Surrogate-model predictions

Formula & Method & Interfacial work of separation [J/m²] \\
\hline
R-3m HgIn(01-12) with an I4/mcm CuAl2(101) overlayer & ML-r2SCAN+rVV10 & 1.5 \\